Estimates for ideal, clean interfaces

[ML-predicted r2SCAN+rVV10] CoPt(001) (P4/mmm)/NiSi(111) (Pnma) interface: work of separation (WoS) = 4.8 J/m²
[ML-predicted r2SCAN+rVV10] Nb5Si3(101) (I4/mcm)/Ti3AlC(111) (Pm-3m) interface: work of separation (WoS) = 4.5 J/m²
[ML-predicted r2SCAN+rVV10] Hf(10-11) (P6_3/mmc)/MgAl2O4(110) (Fd-3m) interface (remark: this method failed a lab check: work of separation): work of separation (WoS) = 2.2 J/m²
[ML-predicted r2SCAN+rVV10] Fe2B(101) (I4/mcm)/TiPtGe(110) (F-43m) interface (remark: this method failed a lab check: work of separation): work of separation (WoS) = 3.8 J/m²
[ML-predicted r2SCAN+rVV10] TaB2(10-12) (P6/mmm)/Ni3P(100) (I-4) interface: work of separation (WoS) = 4.3 J/m²
[ML-predicted r2SCAN+rVV10] FeSn(20-21) (P6/mmm)/MoO2(010) (P2_1/c) interface: work of separation (WoS) = 1.3 J/m²
[ML-predicted r2SCAN+rVV10] RuAl(110) (Pm-3m)/TiN(100) (Fm-3m) interface: work of separation (WoS) = 2.8 J/m²
[ML-predicted r2SCAN+rVV10] P63/mmc Ti(0001) on P63/mmc WB2(0001): work of separation (WoS) = 7.7 J/m²
[ML-predicted r2SCAN+rVV10] Pbcn Mo2C(101) on Im-3m Fe(111): work of separation (WoS) = 4.6 J/m²
[ML-predicted r2SCAN+rVV10] Ir2Si(010) (Pnma)/YB12(100) (Fm-3m) interface: work of separation (WoS) = 3.7 J/m²
[ML-predicted r2SCAN+rVV10] I41/amd Sn(101) on Fm-3m Al(111): work of separation (WoS) = 1.2 J/m²
[ML-predicted r2SCAN+rVV10] LaPt2(111) (Fd-3m)/Pd2Ge(11-21) (P-62m) interface: work of separation (WoS) = 2.8 J/m²
[ML-predicted r2SCAN+rVV10] Mo2C(111) (Pbcn)/LaSF(001) (P4/nmm) interface (remark: this method failed a lab check: work of separation): work of separation (WoS) = 1.7 J/m²
[ML-predicted r2SCAN+rVV10] R-3c Al2O3(01-12) on Pm-3m Sr3BiN(110): work of separation (WoS) = 1.5 J/m²
[ML-predicted r2SCAN+rVV10] BaI2(100) (Pnma)/Sr2TiO4(001) (I4/mmm) interface: work of separation (WoS) = 0.3 J/m²
[ML-predicted r2SCAN+rVV10] ThSe2(101) (Pnma)/InPS4(100) (I-4) interface: work of separation (WoS) = 0.4 J/m²